Neural-network predictions for known or invented materials (not calculations)

According to ML-r²SCAN+rVV10, As1 Br1 Cd1 Hg1 (space group P2/m, No. 10) has a hole mass of 0.51 m_e.
At the ML-DFT (r2SCAN) level, Ti4AlFeO8 (space group C2/c) shows a hole mass of 8.3 m_e.